Estimates, from a fitted model

# ML-estimated elastic constant C11 [GPa]; ML-estimated hardness [GPa]; ML-estimated atomic volume [Å³]; ML-estimated CTE [10⁻⁶/K]; ML-estimated thermal conductivity [W/(m K)]
Cd2In2As4O15: 150, 5.1, 13.17, 5.8, 4.36
YbNdMg₂: 51, 1.1, 29.1, 17.5, 18.3
Au3Al [Pm-3n]: 170, 2.8, 16.23, 17.1, 29.8
IrC: 581, 17, 10.64, 6.2, 53
Yb0.018Zn0.982H2O2: 63, 2.3, 10.53, 9.8, 6.4
Au₀.₄₃Si₀.₅₇: 170, 4.8, 17.50, 11.8, 27.4
GdY₂Ir₂C: 170, 5.8, 19.95, 8.0, 3.91
Nb₀.₀₃Ni₀.₉₇O: 310, 6.0, 9.20, 11.1, 18.8
Ta₀.₅Mo₀.₅ [Im3̄m]: 380, 4.1, 16.65, 6.5, 118
Si₃Pb: 120, 4.7, 23.7, 4.2, 11.2
GeI: 24, 0.77, 33.2, 30.1, 1.10
As0.25N0.75: 54, 2.9, 14.57, 23.7, 9.2
YbPtAu: 180, 3.1, 18.93, 13.1, 23.6
ordered Rb₀.₇₅Cs₀.₂₅Cl: 37, 0.16, 36.2, 40.0, 1.13
EuNO4: 110, 3.1, 12.45, 16.8, 3.81
Cu₀.₀₄Pt₀.₉₆ [Fm3̄m]: 340, 1.0, 14.98, 9.1, 63
As2Se0.12Te2.88: 72, 1.2, 28.2, 18.4, 0.94
ZnPdCoF₈: 73, 4.0, 12.24, 17.4, 2.11
Mo₃Sb₆.₂Te₀.₈: 180, 4.7, 22.3, 10.9, 3.64
Cd₂Si: 110, 3.1, 21.9, 16.2, 7.4
Cu0.6Ta0.4: 240, 4.3, 14.29, 10.2, 36.3
SrEuPb₂O₆ [Pm3̄m]: 200, 5.9, 14.77, 9.8, 1.86
AlGaAs₀.₆P₁.₄: 140, 7.6, 21.0, 4.9, 17.4
Fe₀.₉₃Ni₀.₀₇: 200, 2.8, 11.87, 11.7, 57